Output of a DFT surrogate for real and hypothetical materials.

ML-r2SCAN+rVV10 with HSE06 band edges run on Ti(0001) on MgF2(100) (rutile structure) finished: φBn = 2.41 eV
ML-r2SCAN+rVV10 with HSE06 band edges run on Ga(010) deposited on polar orthorhombic hafnia-type HfO2(100) finished: φBn = 1.76 eV
ML-r2SCAN+rVV10 with HSE06 band edges run on In(101) on BaSO4(100) (baryte structure) finished: φBn = 2.90 eV
ML-r2SCAN+rVV10 with HSE06 band edges run on Re(0001) deposited on polar orthorhombic hafnia-type HfO2(210) finished: φBn = 2.53 eV
ML-r2SCAN+rVV10 with HSE06 band edges run on CoAl(110) deposited on La-ended La2SiO5(010) finished: φBn = 2.35 eV
ML-r2SCAN+rVV10 with HSE06 band edges run on Co(0001) deposited on ZnF2(100) finished: φBn = 1.90 eV
ML-r2SCAN+rVV10 with HSE06 band edges run on Sr(001) deposited on NaF(001) finished: φBn = 1.42 eV
ML-r2SCAN+rVV10 with HSE06 band edges run on Pd(111) deposited on tetragonal zirconia-type HfO2(101) finished: φBn = 3.03 eV
ML-r2SCAN+rVV10 with HSE06 band edges run on In(101) deposited on LiCl(001) finished: φBn = 3.65 eV
ML-r2SCAN+rVV10 with HSE06 band edges run on W(110) on SnO2(100) (rutile structure) finished: φBn = -0.46 eV
ML-r2SCAN+rVV10 with HSE06 band edges run on Au(111) deposited on Li2SiO3(100) finished: φBn = 4.54 eV
ML-r2SCAN+rVV10 with HSE06 band edges run on Au(001) deposited on Ti-ended CaTiO3(010) finished: φBn = 0.86 eV